These calculated values have been blurred a little, so none is exact.

Property: strongest segregation energy; system: the Sr impurity in Cu at T = 700 K; approximate DFT-r2SCAN value: -2.66 eV.
According to approximate DFT-HSE06, the (+/2+) charge transition level above the VBM for an O vacancy in monoclinic HfO2 equals about 3.4 eV.
At the approximate DFT-HSE06 level, the segregation energy E_seg from the GaN interior for Cd replacing Al or Ga at the interface of Al0.25Ga0.75N grown on GaN(0001) (sheet concentration of 2.85×10¹⁴ atoms/cm²) is about -0.03 eV.
Q: What is the approximate DFT-HSE06 E_bind (neutral defects, > 0 is attractive) for Si-site Ge next to Si-site Sn in alpha-quartz SiO2? A: about 0.19 eV.
With approximate r2SCAN+rVV10 with HSE06 band edges, the Schottky barrier to the valence band for ZnGeP2 (101) covered by Cd (10-10) (remark: this method failed a lab check: a barrier's change between two metals on one substrate) is about 0.5 eV.
